# Properties predicted by machine learning for real and hypothetical materials (not first-principles results)

| crystal | method | remark | work of adhesion (W_ad) [J m-2] |
|---|---|---|---|
| BL CrTe2 | ML-r²SCAN+rVV10 | this method failed a lab check | 0.51 |
| BL BiS2 | ML-r²SCAN+rVV10 | this method failed a lab check | 0.37 |
| bilayer VPS3 | ML-r²SCAN+rVV10 | this method failed a lab check | 0.26 |
| BL Bi2TeSe2 | ML-r²SCAN+rVV10 | this method failed a lab check | 0.29 |
| BL TaNiS2 | ML-r²SCAN+rVV10 | this method failed a lab check | 0.38 |
| BL Mg2Tl2Se5 | ML-r²SCAN+rVV10 | this method failed a lab check | 0.28 |
| bilayer SiAs2 | ML-r²SCAN+rVV10 | this method failed a lab check | 0.29 |
| BL SiP2S6 | ML-r²SCAN+rVV10 | this method failed a lab check | 0.26 |
| BL TaTe4Br | ML-r²SCAN+rVV10 | this method failed a lab check | 0.30 |
| BL LaCuP2Se6 | ML-r²SCAN+rVV10 | this method failed a lab check | 0.27 |
| bilayer CdCl2 (group 164) | ML-r²SCAN+rVV10 | this method failed a lab check | 0.18 |
| BL AuI | ML-r²SCAN+rVV10 | this method failed a lab check | 0.26 |
| BL Ca2CuO2Br2 | ML-r²SCAN+rVV10 | this method failed a lab check | 0.27 |
| BL TcBr2 | ML-r²SCAN+rVV10 | this method failed a lab check | 0.23 |
| bilayer Ni5Sb2S4 | ML-r²SCAN+rVV10 | this method failed a lab check | 0.48 |
| BL Nb2AgS4 | ML-r²SCAN+rVV10 | this method failed a lab check | 0.41 |
| bilayer TaOsS4 | ML-r²SCAN+rVV10 | this method failed a lab check | 0.36 |
| bilayer CdC4N2H4Cl2 | ML-r²SCAN+rVV10 | this method failed a lab check | 0.32 |
| BL SnBi2S4 | ML-r²SCAN+rVV10 | this method failed a lab check | 0.28 |
| BL VAgP2S6 | ML-r²SCAN+rVV10 | this method failed a lab check | 0.25 |
| BL Au2S | ML-r²SCAN+rVV10 | this method failed a lab check | 0.36 |
| BL Zr2PTe2 | ML-r²SCAN+rVV10 | this method failed a lab check | 0.36 |
| BL ScNbS4 | ML-r²SCAN+rVV10 | this method failed a lab check | 0.30 |
| BL HgCdAsBr | ML-r²SCAN+rVV10 | this method failed a lab check | 0.36 |
| BL PbSb2S4 | ML-r²SCAN+rVV10 | this method failed a lab check | 0.29 |
| bilayer FeOBr | ML-r²SCAN+rVV10 | this method failed a lab check | 0.23 |
| bilayer NiTeO3 | ML-r²SCAN+rVV10 | this method failed a lab check | 0.45 |
| BL WCs2Se4 | ML-r²SCAN+rVV10 | this method failed a lab check | 0.24 |
| BL GeTe | ML-r²SCAN+rVV10 | this method failed a lab check | 0.34 |
| BL Al2Si4O11 | ML-r²SCAN+rVV10 | this method failed a lab check | 0.24 |
| BL MnCl2 | ML-r²SCAN+rVV10 | this method failed a lab check | 0.19 |